| formula | theory | remark | result |
|---|---|---|---|
| WIr on Si(110) | ML-r2SCAN with HSE06 band edges | this method failed a lab check | n-SBH 0.59 eV |
| CaSO4(100)/ZnCr2O4(100) stack, lattice match 2 | ML-r2SCAN+rVV10 with HSE06 band edges | - | valence-band edge of the film above that of the substrate -1.40 eV |